Estimates for ideal, clean interfaces

According to ML-r²SCAN+rVV10, A15 Nb$_{3}$Te(111) on cubic FeNi$_{3}$(111) has an ideal work of separation (W$_{sep}$) of 3.56 J m-2.
According to ML-r²SCAN+rVV10, orthorhombic YF$_{3}$(101) on tetragonal PbTiO$_{3}$(100) has an ideal work of separation (W$_{sep}$) of 0.82 J m-2.
According to ML-r²SCAN+rVV10, P63/mcm Hf5Si3(10-10) on Pna21 BiInO3(110) (remark: this method failed a lab check: work of separation) has an ideal work of separation (W$_{sep}$) of 3.05 J m-2.
At the ML-r²SCAN+rVV10 level, Cmcm Nb2B3(010) on F-43m SiC(110) (remark: this method failed a lab check: work of separation) shows an ideal work of separation (W$_{sep}$) of 4.24 J m-2.
According to ML-r²SCAN+rVV10, orthorhombic PdGe(011) on orthorhombic CrB(010) has an ideal work of separation (W$_{sep}$) of 2.91 J m-2.
At the ML-r²SCAN+rVV10 level, cubic SrTl(111) on hexagonal MoP(0001) shows an ideal work of separation (W$_{sep}$) of 2.76 J m-2.
According to ML-r²SCAN+rVV10, rhombohedral perovskite LaCuO$_{3}$(10-14) on tetragonal AlInP$_{2}$(100) [zincblende (110)] (remark: this method failed a lab check: work of separation) has an ideal work of separation (W$_{sep}$) of 3 J m-2.
At the ML-r²SCAN+rVV10 level, C15 PrPt$_{2}$(110) on monoclinic Ga$_{2}$Se$_{3}$(010) (remark: this method failed a lab check: work of separation) shows an ideal work of separation (W$_{sep}$) of 1.77 J m-2.
At the ML-r²SCAN+rVV10 level, orthorhombic LaRh(010) on hexagonal MoP(10-11) shows an ideal work of separation (W$_{sep}$) of 2.63 J m-2.
At the ML-r²SCAN+rVV10 level, cubic TiRu(100) on cubic MgPd(110) shows an ideal work of separation (W$_{sep}$) of 3.13 J m-2.
At the ML-r²SCAN+rVV10 level, bcc Cs(100) on post-perovskite CaPtO$_{3}$(011) (remark: this method failed a lab check: work of separation) shows an ideal work of separation (W$_{sep}$) of 1.9 J m-2.
At the ML-r²SCAN+rVV10 level, zircon GdVO$_{4}$(100) on hexagonal CaIn$_{2}$P$_{2}$(0001) shows an ideal work of separation (W$_{sep}$) of 0.94 J m-2.
According to ML-r²SCAN+rVV10, orthorhombic CaTi$_{2}$O$_{4}$(001) on thortveitite-type Lu$_{2}$Si$_{2}$O$_{7}$(110) (remark: this method failed a lab check: work of separation) has an ideal work of separation (W$_{sep}$) of 1.77 J m-2.
According to ML-r²SCAN+rVV10, orthorhombic FeAl$_{6}$(001) on cubic SrSe(100) (remark: this method failed a lab check: work of separation) has an ideal work of separation (W$_{sep}$) of 0.73 J m-2.
At the ML-r²SCAN+rVV10 level, hexagonal FeSn(20-21) on tetragonal Hf$_{2}$Si(101) shows an ideal work of separation (W$_{sep}$) of 3.03 J m-2.
According to ML-r²SCAN+rVV10, hexagonal ZnO(11-20) on tetragonal AlGaAs$_{2}$(100) [zincblende (110)] has an ideal work of separation (W$_{sep}$) of 1.31 J m-2.